Estimated by a model fitted to DFT

crystal; functional; remark; separation work [J/m2]
RbSmO2(10-11)/CdSiAs2(110); estimated r2SCAN+rVV10; -; 0.82
Pm-3m Ba3SnO(100) on Fdd2 Ag2O3(010); estimated r2SCAN+rVV10; this method failed a lab check: work of separation; 4.82